- In₂GaAlAs₄ in P222₁, No. 17, neutral missing As atom, As-rich: ML-r2SCAN meta-GGA energy of formation 3.07 eV
- YNi₂B₂ in Fddd, No. 70: ML-r2SCAN meta-GGA (remark: without LO-TO splitting) highest Γ-point phonon frequency 761 1/cm
- amorphous SiO₂/HfO₂ with a mixed-oxide dipole layer (75% Ce, 25% Gd): ML-r2SCAN meta-GGA (remark: a learned potential made the glass; this method failed a lab check; the HfO2 is largely crystalline) shift in threshold voltage -0.478 V
- SrAg₂Si₂ in I4/mmm, No. 139: ML-r2SCAN meta-GGA electron-phonon resistivity at 300 K 10.2 μΩ·cm
- LaTaO4 in C2/c: ML-r2SCAN and HSE06 static dielectric constant 22.0
- LuBiO₃ in Pnma, No. 62, N substitutional on O: ML-r2SCAN with HSE06 band edges (remark: further charges may be stable) acceptor level (0/-) above E_v 0.93 eV
- KAlGe3O8 in Cm: ML-r2SCAN, quasi-harmonic to first order average linear CTE at 300 K (r2SCAN) 6.3 10⁻⁶/K
- La₂Mn₃O₉(131) in C2/m, No. 12: ML-r2SCAN meta-GGA VBM depth below vacuum 5.85 eV
- EuBS3O12 in C2/c: ML-r2SCAN meta-GGA (remark: without LO-TO splitting) highest Γ-point phonon frequency 1398 1/cm
- ditin trioxide in R3̄, No. 148: ML-r2SCAN+rVV10 (remark: without LO-TO splitting) highest Γ-point phonon frequency 657 1/cm
- AlGaSb₂ (110) contacted by Nb₃In: ML-r2SCAN with HSE06 band edges (remark: this method failed a lab check) electron barrier height 0.40 eV
- hafnium dioxide in P2₁/c, No. 14, Ta substitutional on Hf: ML-DD-RSH-CAM (remark: further charges may be stable) acceptor level (0/-) above E_v 5.97 eV
- CdIn₄Se₇(101) in C2, No. 5: ML-r2SCAN meta-GGA VBM depth below vacuum 6.01 eV
- CdS (0001) contacted by Mo₂B: ML-r2SCAN meta-GGA specific interface energy γ_i 1.24 J/m^2
- hexagonal TaB₂ (101̄1) deposited on cubic AlP (111)A: ML-r2SCAN+rVV10 with HSE06 band edges (remark: this method failed a lab check) electron barrier height 0.74 eV
- 1L-MoSi₂N₄/Pd (110): ML-r2SCAN+rVV10 with HSE06 band edges (remark: this method failed a lab check) electron barrier height 0.45 eV